Machine-learning estimates, not calculations

When LaRh₂ (110) [Fd3̄m] covered by Li (110) [Im3̄m] is calculated with ML-predicted r2SCAN+rVV10, the ideal work of separation is 1.98 J m⁻².
When Fm-3m TiN(100) on Im-3m Ir3Ge7(100) is calculated with ML-predicted r2SCAN+rVV10, the ideal work of separation is 1.44 J m⁻².
We ran ML-predicted r2SCAN+rVV10 on MgGeN₂ (100) [Pna2₁] covered by Zr₂InN (0001) [P6₃/mmc] (remark: this method failed a lab check: work of separation) and found that its ideal work of separation is 2.96 J m⁻².
When Fm-3m Cu(100) on F-43m GaAs(111)B is calculated with ML-predicted r2SCAN+rVV10 (remark: this method failed a lab check: work of separation), the ideal work of separation is 1.96 J m⁻².
When P-3m1 TiS2(0001) on Fm-3m CaF2(111) is calculated with ML-predicted r2SCAN+rVV10, the ideal work of separation is 0.24 J m⁻².
We ran ML-predicted r2SCAN+rVV10 on P63/mmc Lu(10-10) on Pnma PdSi(011) and found that its ideal work of separation is 4.07 J m⁻².
We ran ML-predicted r2SCAN+rVV10 on Pm-3m Ni3Si(110) on Pmmn Cu3Al(001) and found that its ideal work of separation is 4.19 J m⁻².
We ran ML-predicted r2SCAN+rVV10 on V (100) [Im3̄m] covered by Bi₄Se₃ (0001) [R3̄m] and found that its ideal work of separation is 2.85 J m⁻².